Zn2Ca2As3 (No. 12), substitutional Se impurity at the As site by ML-DD-RSH-CAM (remark: further charges may be stable) → E(+/0) - E_VBM 0.65 eV